Surrogate-model predictions

{"formula": "Nb₃S₄(101̄0) [P6₃/m]/TbMg(110) [Pm3̄m]", "xc": "ML-predicted r2SCAN+rVV10", "work of separation [J/m^2]": 2.16}
{"formula": "P4/mbm YB4(100) on P-3m1 CaMg2N2(0001)", "xc": "ML-predicted r2SCAN+rVV10", "remark": "this method failed a lab check: work of separation", "work of separation [J/m^2]": 1.25}
{"formula": "Im-3m Li(111) on P-3m1 Ba5Nb4O15(0001)", "xc": "ML-predicted r2SCAN+rVV10", "remark": "this method failed a lab check: work of separation", "work of separation [J/m^2]": 1.45}
{"formula": "nickel(100) [Fm3̄m]/titanium monoselenide (101̄0) [P6₃/mmc]", "xc": "ML-predicted r2SCAN+rVV10", "work of separation [J/m^2]": 3.12}
{"formula": "YPt₂(110) [Fd3̄m]/InGaSb₂(112) [P4̄m2] [zincblende (110)]", "xc": "ML-predicted r2SCAN+rVV10", "remark": "this method failed a lab check: work of separation", "work of separation [J/m^2]": 2.12}
{"formula": "Ba₂Nb₅O₉(001) [P4/mmm]/Hf₃Al₃C₅(0001) [P6₃/mmc]", "xc": "ML-predicted r2SCAN+rVV10", "work of separation [J/m^2]": 2.13}
{"formula": "scandium trialuminide (100) [Pm3̄m]/vanadium phosphide (101̄0) [P6₃/mmc]", "xc": "ML-predicted r2SCAN+rVV10", "work of separation [J/m^2]": 2.3}
{"formula": "LaCu₂(0001) [P6/mmm]/hafnium oxide (101) [P4₂/nmc]", "xc": "ML-predicted r2SCAN+rVV10", "remark": "this method failed a lab check: work of separation", "work of separation [J/m^2]": 1.36}
{"formula": "AgMg(110) bonded to hafnium nitride (110)", "xc": "ML-predicted r2SCAN+rVV10", "remark": "this method has passed no lab check, and failed one on pairs that react", "work of separation [J/m^2]": 2.59}
{"formula": "gold(110) [Fm3̄m]/Ti₂InN(0001) [P6₃/mmc]", "xc": "ML-predicted r2SCAN+rVV10", "work of separation [J/m^2]": 4.03}
{"formula": "Cu₃Al(100) [Pmmn]/titanium(101̄0) [P6₃/mmc]", "xc": "ML-predicted r2SCAN+rVV10", "work of separation [J/m^2]": 3.72}
{"formula": "titanium(101̄1) [P6₃/mmc]/vanadium diboride (101̄1) [P6/mmm]", "xc": "ML-predicted r2SCAN+rVV10", "work of separation [J/m^2]": 4.96}
{"formula": "gold(110) [Fm3̄m]/niobium disilicide (101̄0) [P6₂22]", "xc": "ML-predicted r2SCAN+rVV10", "work of separation [J/m^2]": 2.83}
{"formula": "Fm-3m Ni(111) on Fm-3m ErSb(100)", "xc": "ML-predicted r2SCAN+rVV10", "work of separation [J/m^2]": 2.54}
{"formula": "indium arsenide (100) [F4̄3m]/germanium telluride (110) [Fm3̄m]", "xc": "ML-predicted r2SCAN+rVV10", "work of separation [J/m^2]": 0.56}
{"formula": "P63/mmc MoS2(0001) on R-3m MgB9N(0001)", "xc": "ML-predicted r2SCAN+rVV10", "work of separation [J/m^2]": 0.74}